These calculated values have been blurred a little, so none is exact

approximate HSE06 hybrid DFT run on HfO2 (Pca21), Al on Hf's site next to Ti on Hf's site (remark: Al_Hf–Ti_Hf(-8) may not be converged; some electrons of Al_Hf–Ti_Hf(-8) may be the host's own) finished: trap level Et − Ev (−3/−8) = 6.16 eV
approximate HSE06 hybrid DFT run on C (Fd-3m), P on C's site next to P on C's site (remark: P_C–P_C(0) has rearranged away from the named sites; the host may rearrange around P_C–P_C(0)) finished: pairing energy (neutral defects, energy cost of separating the pair) = 1.46 eV
approximate HSE06 hybrid DFT run on alpha-alumina, Zn–vacancy defect pair (Zn(Al)–v(O)) finished: acceptor ionization energy (0/−1) = 4.03 eV
approximate HSE06 hybrid DFT run on wurtzite GaN (P63mc), interstitial F next to interstitial H (remark: F_i–H_i(+2) can rearrange into a lower defect; F_i–H_i can rearrange into a lower defect; F_i can rearrange into a lower defect) finished: pairing energy (F(i)⁺¹ + H(i)⁺¹ → (F(i)–H(i))⁺², energy cost of separating the pair) = -0.04 eV
approximate HSE06 hybrid DFT run on Ga2O3 (C2/m), Cl migration by the vacancy mechanism, β-phase, on O's site, paired with a vacancy of O, charge +3 (remark: The guest and the vacancy have formal charges of one sign, so they may repel, and be kept together only by the definition) finished: migration barrier height along [0 1 0] = 1.53 eV
approximate HSE06 hybrid DFT run on zinc oxide (ZnO), Sn–vacancy defect pair (Sn(Zn)–v(Zn)) finished: trap level Et − Ev (+1/0) = 0.43 eV
approximate HSE06 hybrid DFT run on silicon (Si), Al–Cr defect pair (Al(Si)–Cr(i)) finished: pairing energy (neutral defects, energy cost of separating the pair) = 1.34 eV
approximate r2SCAN meta-GGA run on bixbyite yttrium oxide, B(i) diffusion, triply positive finished: 3D migration barrier = 2.25 eV